Estimated by a model fitted to DFT

{"formula": "FeSi (100) [P2₁3] covered by NbN (10-10) [P-6m2]", "xc": "ML-estimated r²SCAN+rVV10", "remark": "this method failed a lab check: work of separation", "ideal work of separation (W_sep) [J m-2]": 2.55}
{"formula": "CaAgAs (10-10) [P-62m] covered by LaCuO₂ (01-12) [R-3m]", "xc": "ML-estimated r²SCAN+rVV10", "ideal work of separation (W_sep) [J m-2]": 1.09}
{"formula": "Ca (111)/Co2Si-structured Ni₂Si (100)", "xc": "ML-estimated r²SCAN+rVV10", "remark": "this method has passed no lab check, and failed one on pairs that react", "separation work [J m-2]": 2.65}
{"formula": "Zr₅Te₄ (110) [I4/m] covered by Bi (0001) [R-3m]", "xc": "ML-estimated r²SCAN+rVV10", "ideal work of separation (W_sep) [J m-2]": 0.52}
{"formula": "BeSiN₂ (100) [Pna2₁] covered by SnNb₂O₆ (100) [C2/c]", "xc": "ML-estimated r²SCAN+rVV10", "ideal work of separation (W_sep) [J m-2]": 1.37}
{"formula": "LaPb₃ (111) [Pm-3m] covered by CaTi₂O₄ (010) [Cmcm]", "xc": "ML-estimated r²SCAN+rVV10", "ideal work of separation (W_sep) [J m-2]": 1.44}
{"formula": "MnPt (001) [P4/mmm] covered by ZrAl₃ (001) [I4/mmm]", "xc": "ML-estimated r²SCAN+rVV10", "ideal work of separation (W_sep) [J m-2]": 4.54}
{"formula": "Fm-3m PtIn2(111) on P63/mmc Al5C3N(0001)", "xc": "ML-estimated r²SCAN+rVV10", "remark": "this method failed a lab check: work of separation", "ideal work of separation (W_sep) [J m-2]": 0.68}
{"formula": "CaMgC₂O₆ (21-34) [R-3] covered by YZn (110) [Pm-3m]", "xc": "ML-estimated r²SCAN+rVV10", "remark": "this method failed a lab check: work of separation", "ideal work of separation (W_sep) [J m-2]": 1.09}
{"formula": "InSb (111)B [F-43m] covered by Co (111) [Fm-3m]", "xc": "ML-estimated r²SCAN+rVV10", "remark": "this method failed a lab check: work of separation", "ideal work of separation (W_sep) [J m-2]": 2.32}
{"formula": "Tm₂O₂S (0001) [P-3m1] covered by CuAu₃ (111) [Pm-3m]", "xc": "ML-estimated r²SCAN+rVV10", "remark": "this method failed a lab check: work of separation", "ideal work of separation (W_sep) [J m-2]": 0.95}
{"formula": "InGaAs₂ (001) [P-4m2] [zincblende (100)] covered by TaP (001) [I4₁md]", "xc": "ML-estimated r²SCAN+rVV10", "remark": "this method failed a lab check: work of separation", "ideal work of separation (W_sep) [J m-2]": 3.08}
{"formula": "TaB₂ (10-11) [P6/mmm] covered by HfB₂ (0001) [P6/mmm]", "xc": "ML-estimated r²SCAN+rVV10", "ideal work of separation (W_sep) [J m-2]": 4.69}
{"formula": "BaWO₄ (112) [I4₁/a] covered by NdCd (110) [Pm-3m]", "xc": "ML-estimated r²SCAN+rVV10", "remark": "this method failed a lab check: work of separation", "ideal work of separation (W_sep) [J m-2]": 0.91}
{"formula": "HoMg (100) [Pm-3m] covered by W (110) [Im-3m]", "xc": "ML-estimated r²SCAN+rVV10", "ideal work of separation (W_sep) [J m-2]": 3.22}
{"formula": "R-3m Ti5Al2C3(0001) on Pm-3m Sc3InN(111)", "xc": "ML-estimated r²SCAN+rVV10", "ideal work of separation (W_sep) [J m-2]": 4.04}
{"formula": "Nb (100) [Im-3m] covered by Pt₂Si (100) [I4/mmm]", "xc": "ML-estimated r²SCAN+rVV10", "ideal work of separation (W_sep) [J m-2]": 4.2}
{"formula": "MgCN₂ (01-12) [R-3m] covered by IrF₃ (10-11) [R-3c]", "xc": "ML-estimated r²SCAN+rVV10", "ideal work of separation (W_sep) [J m-2]": 0.97}
{"formula": "TaSi₂ (10-11) [P6₄22] covered by ZrTe₅ (010) [Cmcm]", "xc": "ML-estimated r²SCAN+rVV10", "ideal work of separation (W_sep) [J m-2]": 0.96}
{"formula": "TiO₂ (101) [P4₂/mnm] covered by LaRh (010) [Cmcm]", "xc": "ML-estimated r²SCAN+rVV10", "remark": "this method failed a lab check: work of separation", "ideal work of separation (W_sep) [J m-2]": 1.51}
{"formula": "MgAu (111) [Pm-3m] covered by TmTl (111) [Pm-3m]", "xc": "ML-estimated r²SCAN+rVV10", "ideal work of separation (W_sep) [J m-2]": 2.22}
{"formula": "RbSmS₂ (10-11) [R-3m] covered by TaMoN (001) [P4/nmm]", "xc": "ML-estimated r²SCAN+rVV10", "remark": "this method failed a lab check: work of separation", "ideal work of separation (W_sep) [J m-2]": 0.68}
{"formula": "TlBiS₂ (01-12) [R-3m] covered by Cs₂S₃ (010) [Cmc2₁]", "xc": "ML-estimated r²SCAN+rVV10", "ideal work of separation (W_sep) [J m-2]": 0.28}
{"formula": "Fm-3m Ir(110) on R-3c NdAlO3(10-14)", "xc": "ML-estimated r²SCAN+rVV10", "remark": "this method failed a lab check: work of separation", "ideal work of separation (W_sep) [J m-2]": 2.11}